K2Al2O(PO4)2 in P-1 by ML-r2SCAN → formation energy per atom -2.79 eV per atom
Sc2FeRh5B2(100) slab in P4/mbm by ML-r2SCAN → E_surf 2.42 J m-2